Output of a DFT surrogate for known or invented materials (not calculations):

Crystal & Symmetry & Functional & Remark & Result \\
\hline
VSc4Cs4P7S28 & P1, triclinic & ML-HSEsol & - & formation energy from the elements -1.04 eV atom⁻¹ \\
hexagonal Mg(10-10)/monoclinic CaGa4O7(20-1) Schottky contact & - & ML-r2SCAN+rVV10 with HSE06 band edges & this method failed a lab check & n-type SBH 0.25 eV \\
amorphous ZrO2-HfO2-SrO-Y2O3 (28 mol% HfO2, 19.4 mol% SrO and 7.5 mol% Y2O3, balance ZrO2) & - & ML-r2SCAN with HSE06's shift & a learned potential made the glass; this method failed a lab check & predicted Eg (Tauc) 5.31 eV \\
Pd3SrAs & P4/nmm, tetragonal & ML-r²SCAN & - & predicted energy gap 0.00 eV \\